ML-r²SCAN+rVV10 predicts that a neutral Ga vacancy in chalcopyrite GaAgTe₂ (Ga-rich chemical potentials) has a formation energy of 2.33 eV.
ML-r²SCAN with HSE06 band edges predicts that Co on Zr's site in Pb2ZrTiO6 (P4mm) (in the growth that favours it most) (remark: further charges may be stable) has an energy of defect formation with the Fermi level at the gap centre of 0.25 eV.
ML-r²SCAN+rVV10 predicts that the (141) facet of Zn₃Cs₂Te₄ (Ibam) has an ionization potential of 4.55 eV.
ML-DFT-r2SCAN gives AgLi₅O₄ (Fddd) a static dielectric constant of 9.9.